Machine-learning estimates, not calculations

* rhombohedral BiAlO3(11-20)/trigonal Ge2As2Te5(0001) junction: surrogate r2SCAN+rVV10 work of separation 0.33 J/m²
* hexagonal MnSb(10-10)/cubic MgAl2O4(110) junction: surrogate r2SCAN+rVV10 (remark: this method failed a lab check: work of separation) work of separation 1.06 J/m²
* cubic C(100)/orthorhombic BaTiO3(100) junction: surrogate r2SCAN+rVV10 work of separation 3.06 J/m²
* tetragonal LiOH(001)/orthorhombic Pb2OClF(010) junction: surrogate r2SCAN+rVV10 work of separation 0.16 J/m²
* monoclinic NbSb2(10-1)/tetragonal SnO(001) junction: surrogate r2SCAN+rVV10 (remark: this method failed a lab check: work of separation) work of separation 0.6 J/m²
* tetragonal CuAu(001)/orthorhombic CoAsS(010) junction: surrogate r2SCAN+rVV10 (remark: this method failed a lab check: work of separation) work of separation 2.13 J/m²
* hexagonal BeO(10-10)/zircon-type TaBO4(110) junction: surrogate r2SCAN+rVV10 work of separation 0.61 J/m²
* trigonal Sc2C(10-10)/hexagonal La(0001) junction: surrogate r2SCAN+rVV10 work of separation 2.05 J/m²
* cubic MgPd(111)/trigonal PtSe2(0001) junction: surrogate r2SCAN+rVV10 work of separation 1.3 J/m²
* P63/mmc RhTe(10-11) on R3m NiS(02-21): surrogate r2SCAN+rVV10 work of separation 1.56 J/m²
* orthorhombic Fe3Al2Si4(001)/fcc Pb(110) junction: surrogate r2SCAN+rVV10 work of separation 1.75 J/m²
* cubic SrHg(100)/cubic CdTe(100) junction: surrogate r2SCAN+rVV10 (remark: this method failed a lab check: work of separation) work of separation 1.28 J/m²
* fcc Au(110)/cubic NdSe(100) junction: surrogate r2SCAN+rVV10 work of separation 1.98 J/m²
* Fm-3m Ag(110) on F-43m ScPdSb(110): surrogate r2SCAN+rVV10 (remark: this method failed a lab check: work of separation) work of separation 1.75 J/m²
* Fm-3m YH2(111) on P-3m1 Ni2In3(0001): surrogate r2SCAN+rVV10 work of separation 1.54 J/m²
* orthorhombic Zn2SnO4(100) [spinel (110)]/hexagonal SrAs(10-10) junction: surrogate r2SCAN+rVV10 work of separation 2.51 J/m²